ML-r2SCAN+rVV10 with HSE06 band edges predicts that Im-3m Mo(100) on R3m InSe(0001) (remark: this method failed a lab check) has a Schottky barrier height for electrons of 0.7 eV. ML-r²SCAN gives amorphous SiO2/HfO2 with a mixed-oxide dipole layer (75% Ag, 25% Hg) (remark: a learned potential made the glass; this method failed a lab check; the HfO2 is largely crystalline) a shift in threshold voltage of -0.88 V. ML-r2SCAN+rVV10 gives amorphous Si0.76P0.24 (2.448 g/cc) (remark: a learned potential made the glass) a Young's modulus of 112 GPa. ML-r2SCAN+rVV10 with HSE06 band edges gives Co on Ge's site in Ga4GeSb2Te in I-42m (in the growth that favours it most) (remark: further charges may be stable) a defect formation energy at mid-gap of 1.9 eV. ML-HSE gives an AgCu2TaS4(101) slab in #121 (from the bulk band edges) an ionization energy of 6.1 eV. ML-r2SCAN+rVV10 gives (C2H6OS)(CHBr3) in #9 a hole effective mass of 6 m_0. ML-r²SCAN gives Al3Sb on a-Al2O3, with 4.5 interfacial O atoms per nm² (remark: a learned potential made the glass; this method failed a lab check) a metal gate effective work function of 3.6 eV. ML-r²SCAN gives a Ca3Sb8P14(100) slab in #14 an ionization energy of 4.7 eV. ML-r2SCAN+rVV10 with HSE06 band edges gives tetragonal CoPt (001) deposited on orthorhombic InVO4 (011) (remark: this method failed a lab check) a Schottky barrier height for electrons of 1.1 eV. ML-r²SCAN predicts that TiSi in #62 has a mean linear CTE at 300 K of 8 ppm/K. ML-G0W0 with spin-orbit coupling gives Cd2LaAsS2 in #44 an estimated energy gap of 1.5 eV. an ML model of a dielectric-dependent hybrid with spin–orbit coupling predicts that the β-Al1.5In0.25Ga0.25O3/β-Al1.25In0.5Ga0.25O3 heterojunction, coherently strained to (−201)-oriented β-AlGaO3 (remark: this method failed a lab check) has a conduction band offset of β-Al1.25In0.5Ga0.25O3 with respect to β-Al1.5In0.25Ga0.25O3 of -0.4 eV. ML-HSE06 with spin–orbit coupling gives the Si0.1875Ge0.75Sn0.0625/Si0.21875Ge0.78125 heterojunction, coherently strained to (001)-oriented Si (remark: this method failed a lab check) a conduction band offset of Si0.21875Ge0.78125 with respect to Si0.1875Ge0.75Sn0.0625 of 0.0 eV. ML-r²SCAN gives C10H16ClNO in #4 (T/K = 300) a k_L (no isotope scattering) of 1.3 W/m·K. ML-r2SCAN+rVV10 with HSE06 band edges predicts that the HfO2 (010) [Pbca]/La2S3 (01-11) [P-3m1] heterojunction has a valence band offset of HfO2 with respect to La2S3 of -2.4 eV. ML-GGA-PBEsol predicts that Dy2CrB2 in #127 has a bulk modulus of 109 GPa.